# Neural-network predictions for possibly hypothetical materials

Cs₃K₃CaBr₈ in R3̄m by ML-r2SCAN+rVV10 shifted to the HSE06 gap -> direct optical absorption onset E_onset at 10 μm⁻¹ 6.32 eV
Ba₄CoMn₂O₉ in P1 by ML-r2SCAN+U shifted to the HSE06 gap -> direct optical absorption onset E_onset at 10 μm⁻¹ 4.04 eV
Ca4VO5 in I4/m by ML-r2SCAN+U shifted to the HSE06 gap -> direct optical absorption onset E_onset at 10 μm⁻¹ 4.75 eV
Ba₃Sn₂O₅S₂ in I2₁3 by ML-r2SCAN+rVV10 shifted to the HSE06 gap -> direct optical absorption onset E_onset at 10 μm⁻¹ 4.14 eV
Rb₂Mg₃Zr₃PCl₂₅ in C2/m by ML-r2SCAN+rVV10 shifted to the HSE06 gap -> direct optical absorption onset E_onset at 10 μm⁻¹ 4.61 eV
CsTl₃Br₄ in Cmmm by ML-r2SCAN shifted to the HSE06 gap with spin–orbit coupling -> direct optical absorption onset E_onset at 10 μm⁻¹ 3.77 eV
K3Bi2InS6 in R-3m by ML-r2SCAN+rVV10 shifted to the HSE06 gap -> direct optical absorption onset E_onset at 10 μm⁻¹ 3.25 eV
Hg(AsF₆)F in P2₁/c by ML-r2SCAN+rVV10 shifted to the HSE06 gap -> direct optical absorption onset E_onset at 10 μm⁻¹ 6.18 eV
Hf₅W₈O₂₂ in P6₃/m by ML-r2SCAN+U shifted to the HSE06 gap -> direct optical absorption onset E_onset at 10 μm⁻¹ 2.63 eV
disodium tin trioxide (Na₂SnO₃) in C2/c by ML-r2SCAN shifted to the HSE06 gap -> direct optical absorption onset E_onset at 10 μm⁻¹ 5.17 eV
C₄H₄AgN₃O₅ in P2₁/c by ML-r2SCAN+rVV10 shifted to the HSE06 gap -> direct optical absorption onset E_onset at 10 μm⁻¹ 4.60 eV
LiTl₃Pu₂Se₆ in P3₂ by ML-r2SCAN shifted to the HSE06 gap with spin–orbit coupling -> direct optical absorption onset E_onset at 10 μm⁻¹ 1.69 eV
CsAcPa₂O₇ in P1̄ by ML-r2SCAN shifted to the HSE06 gap -> direct optical absorption onset E_onset at 10 μm⁻¹ 5.65 eV
GdZrF₇ in P2₁ by ML-r2SCAN+U shifted to the HSE06 gap -> direct optical absorption onset E_onset at 10 μm⁻¹ 9.16 eV
C₁₈H₁₄Br₄MgN₄O₁₀ in P1̄ by ML-r2SCAN+rVV10 shifted to the HSE06 gap -> direct optical absorption onset E_onset at 10 μm⁻¹ 4.11 eV
BaMn(AsO4)(OH) in Pa-3 by ML-r2SCAN+U shifted to the HSE06 gap -> direct optical absorption onset E_onset at 10 μm⁻¹ 5.89 eV
SnGe in C2 by ML-r2SCAN shifted to the HSE06 gap -> direct optical absorption onset E_onset at 10 μm⁻¹ 1.35 eV
V₃CrAgB₂O₁₁ in C2 by ML-r2SCAN+U shifted to the HSE06 gap -> direct optical absorption onset E_onset at 10 μm⁻¹ 2.73 eV
KAgIrF₆ in C2 by ML-r2SCAN shifted to the HSE06 gap -> direct optical absorption onset E_onset at 10 μm⁻¹ 2.51 eV
Cr₂Te₄O₁₁ in P2₁/c by ML-r2SCAN shifted to the HSE06 gap -> direct optical absorption onset E_onset at 10 μm⁻¹ 4.46 eV
MnSiO₄ in I4₁md by ML-r2SCAN+U shifted to the HSE06 gap -> direct optical absorption onset E_onset at 10 μm⁻¹ 3.59 eV
Cu2AmO2(VO4)2 in C2/m by ML-r2SCAN shifted to the HSE06 gap -> direct optical absorption onset E_onset at 10 μm⁻¹ 2.56 eV
AgScI₄ in C2/m by ML-r2SCAN shifted to the HSE06 gap with spin–orbit coupling -> direct optical absorption onset E_onset at 10 μm⁻¹ 2.77 eV
KAc₃Ni₂O₉ in P321 by ML-r2SCAN+U shifted to the HSE06 gap -> direct optical absorption onset E_onset at 10 μm⁻¹ 2.94 eV
Ba₂GaTaO₆ in R3̄m by ML-r2SCAN shifted to the HSE06 gap -> direct optical absorption onset E_onset at 10 μm⁻¹ 5.99 eV
C8H10Cl2O2Ru in P-1 by ML-r2SCAN shifted to the HSE06 gap -> direct optical absorption onset E_onset at 10 μm⁻¹ 4.42 eV
Ba7Ni2O9 in Fm-3m by ML-r2SCAN+U shifted to the HSE06 gap -> direct optical absorption onset E_onset at 10 μm⁻¹ 4.00 eV
LiZn₂NSe in P4/mmm by ML-r2SCAN shifted to the HSE06 gap -> direct optical absorption onset E_onset at 10 μm⁻¹ 3.18 eV
Sr₂LaAgSe₄ in P2/m by ML-r2SCAN+rVV10 shifted to the HSE06 gap -> direct optical absorption onset E_onset at 10 μm⁻¹ 3.41 eV
C14H21PO in P21 by ML-r2SCAN+rVV10 shifted to the HSE06 gap -> direct optical absorption onset E_onset at 10 μm⁻¹ 5.03 eV
C₈H₈SrNO₉ in P1 by ML-r2SCAN+rVV10 shifted to the HSE06 gap -> direct optical absorption onset E_onset at 10 μm⁻¹ 4.34 eV
silver bismuth ditelluride (AgBiTe₂) in P2/m by ML-r2SCAN+rVV10 shifted to the HSE06 gap -> direct optical absorption onset E_onset at 10 μm⁻¹ 1.40 eV